Estimated by a model fitted to DFT

ML-r2SCAN+rVV10 predicts that Rh (110) [Fm-3m] on Ni<sub>3</sub>S<sub>2</sub> (10-11) [R32] has an ideal work of separation (W<sub>sep</sub>) of 2.97 J/m2.
ML-r2SCAN+rVV10 predicts that TbHg (100) [Pm-3m] on TbZn (111) [Pm-3m] has an ideal work of separation (W<sub>sep</sub>) of 2.24 J/m2.
ML-r2SCAN+rVV10 predicts that HfN (100) [Fm-3m] on PdSi (111) [Pnma] has an ideal work of separation (W<sub>sep</sub>) of 2.32 J/m2.
ML-r2SCAN+rVV10 predicts that LaRh<sub>2</sub> (110) [Fd-3m] on ErMg (110) [Pm-3m] has an ideal work of separation (W<sub>sep</sub>) of 3.19 J/m2.
ML-r2SCAN+rVV10 predicts that WTe<sub>2</sub> (001) [Pmn2<sub>1</sub>] on Nb<sub>6</sub>C<sub>5</sub> (11-1) [C2/m] has an ideal work of separation (W<sub>sep</sub>) of 1.4 J/m2.
ML-r2SCAN+rVV10 gives Fd-3m C(110) on Fd-3m Ca2Ta2O7(100) an ideal work of separation (W<sub>sep</sub>) of 1.13 J/m2.
ML-r2SCAN+rVV10 gives Pm-3m VRh3(111) on R3m InSe(0001) (remark: this method failed a lab check: work of separation) an ideal work of separation (W<sub>sep</sub>) of 1.25 J/m2.
ML-r2SCAN+rVV10 predicts that NbC (100) [Fm-3m] on CaBr<sub>2</sub> (100) [Pnnm] (remark: this method failed a lab check: work of separation) has an ideal work of separation (W<sub>sep</sub>) of 0.34 J/m2.